{"formula": "Ti3C2Cl2/1L GaTe", "xc": "ML-r²SCAN+rVV10", "Wad (unrelaxed) [J/m2]": 0.21}
{"formula": "IrO2(110)/1L α-In2Se3 (tetrahedral In down)", "xc": "ML-r²SCAN+rVV10", "Wad (unrelaxed) [J/m2]": 1.08}
{"formula": "Nb2CS2/1L MoSe2", "xc": "ML-r²SCAN+rVV10", "Wad (unrelaxed) [J/m2]": 0.37}
{"formula": "monolayer SnSe on Au(111)", "xc": "ML-r²SCAN+rVV10", "Wad (unrelaxed) [J/m2]": 0.89}
{"formula": "TiS2/1L WS2", "xc": "ML-r²SCAN+rVV10", "Wad (unrelaxed) [J/m2]": 0.28}
{"formula": "ZrSiTe/1L BiOI", "xc": "ML-r²SCAN+rVV10", "Wad (unrelaxed) [J/m2]": 0.22}
{"formula": "Rh(111)/1L SnS", "xc": "ML-r²SCAN+rVV10", "Wad (unrelaxed) [J/m2]": 2.05}
{"formula": "IrTe2/1L ZrS2", "xc": "ML-r²SCAN+rVV10", "Wad (unrelaxed) [J/m2]": 0.28}
{"formula": "Nb(100)/1L ZrS2", "xc": "ML-r²SCAN+rVV10", "Wad (unrelaxed) [J/m2]": 3.37}
{"formula": "Mg(10-10)/1L PtTe2", "xc": "ML-r²SCAN+rVV10", "Wad (unrelaxed) [J/m2]": 0.76}
{"formula": "Pd(111)/1L SnSe2", "xc": "ML-r²SCAN+rVV10", "Wad (unrelaxed) [J/m2]": 2.02}
{"formula": "ZrC(100)/1L WSSe (Se side down)", "xc": "ML-r²SCAN+rVV10", "Wad (unrelaxed) [J/m2]": 0.48}